LaIr2 on diamond(111) by ML-r²SCAN → interfacial energy per unit area (γ_int) 3.74 J m-2